ML estimates for known or invented materials:

zirconium fluoride (P-1) (at 300 kelvin) was studied in ML-DFT (r2SCAN), where its κph equals 3.0 W/m·K.